Machine-learning estimates, not calculations

At the ML-HSE06 hybrid DFT level, F on C's site next to interstitial Co in 4H-SiC (space group P63mc) (remark: shallow levels aren't counted) shows a (4+/3+) charge transition level above the VBM of 0.12 eV. At the ML-HSE06 hybrid DFT level, a nearest-neighbor Cl_{i}–V_{S} pair in 2H-tungsten disulphide (remark: shallow levels aren't counted) shows a (0/-) charge transition level above the VBM of 1.08 eV. According to ML-estimated HSE06 hybrid DFT, a nearest-neighbor Zn_{Ga}–Y_{Zn} pair in IGZO (space group P2/m, monoclinic) (modeled as an ordered alloy) (remark: shallow levels aren't counted) has a (+/0) charge transition level above the VBM of 0.28 eV. According to ML-estimated HSE06 hybrid DFT, a nearest-neighbor Ti_{Hf}–Sr_{Hf} pair in HZO (space group Pc, monoclinic) (modeled as an ordered alloy) (remark: shallow levels aren't counted) has a (+/0) charge transition level above the VBM of 0.64 eV. According to ML-predicted HSE06 hybrid DFT, a nearest-neighbor Be_{Al}–As_{O} pair in α-aluminium oxide (remark: shallow levels aren't counted) has a (+/0) charge transition level above the VBM of 2.51 eV. At the ML-HSE06 hybrid DFT level, a nearest-neighbor Ca_{Hf}–Be_{Hf} pair in baddeleyite-type hafnium dioxide (remark: shallow levels aren't counted) shows a (-/2-) charge transition level above the VBM of 1.41 eV. According to ML-predicted HSE06 hybrid DFT, a nearest-neighbor N_{i}–Se_{O} pair in zirconium orthosilicate (space group I41/amd, tetragonal) (remark: shallow levels aren't counted) has a (5+/3+) charge transition level above the VBM of 0.25 eV. According to ML-estimated HSE06 hybrid DFT, a nearest-neighbor Be_{i}–W_{La} pair in hexagonal lanthanum(III) oxide (space group P-3m1, trigonal) (remark: shallow levels aren't counted) has a (3+/+) charge transition level above the VBM of 3.67 eV.